Surrogate-model predictions for known or invented materials

ML-r²SCAN+rVV10 with HSE06 band edges run on orthorhombic GeF₂ (011) with a cubic TiN (100) overlayer (remark: this method failed a lab check) finished: electron barrier = 1.62 eV